Approximate values: calculated results with some random noise added.

In the approximate HSE06+SOC description of Al0.0625In0.9375As/In0.25Al0.75As0.4375Sb0.5625 grown on GaSb(001), the hole barrier from the first layer into the second is about -0.11 eV.
Approximate dielectric-dependent hybrid+SOC puts the hole barrier from the first layer into the second for KSb0.25Nb0.75O3/Pb0.5Ba0.5SnO3 grown on KNb0.75Sb0.25O3(001) at -0.14 eV.
The short answer is that the approximate HSE06+SOC hole barrier from the first layer into the second for Al0.75In0.25P/AlP0.875As0.125 grown on GaAs(001) is -0.11 eV.
Modelling β-Ga0.5Al1.5O3/β-AlGa0.75In0.25O3 grown on β-AlGaO3(010) (remark: this method failed a lab check: barrier for holes) with approximate dielectric-dependent hybrid+SOC, one finds that the hole barrier from the first layer into the second is about -0.24 eV.
Result for Ga0.5625Al0.4375As/GaAs grown on GaAs(001), approximate HSE06+SOC level, hole barrier from the first layer into the second: about -0.1 eV.
Estimated hole barrier from the first layer into the second for Al0.0625Ga0.9375As0.5625P0.4375/Ga0.75In0.25P grown on GaAs(001) (approximate HSE06+SOC): 0.3 eV.
With exchange and correlation described by approximate HSE06+SOC, the hole barrier from the first layer into the second for InP0.875As0.125/Ga0.625In0.375As grown on InP(001) is about -0.42 eV.
Estimated hole barrier from the first layer into the second for InP0.0625As0.9375/InP0.375As0.625 grown on InAs(001) (approximate HSE06+SOC): about 0.03 eV.
If you need the hole barrier from the first layer into the second for ZnTe0.375Se0.625/Zn0.4375Cd0.1875Mg0.375Se0.75Te0.25 grown on InP(001), approximate HSE06+SOC gives 0.3 eV.
Q: What is the approximate HSE06+SOC hole barrier from the first layer into the second for GaP0.0625As0.9375/Ga0.4375Al0.5625As grown on GaAs(001)? A: 0.47 eV.
For reference, the approximate HSE06+SOC hole barrier from the first layer into the second for GaAs0.25Sb0.75/In0.9375Ga0.0625As on GaSb(001) is about 0.29 eV.
